Calculated results with some random noise added

approximate DFT-HSE06 predicts that the vacancy–S complex (V_Hf–S_O) in monoclinic HfO₂ (remark: S_O–v_Hf(0) can rearrange into a lower defect; S_O–v_Hf can rearrange into a lower defect) has a (0/2-) defect level above the top of the valence band of 3.19 eV.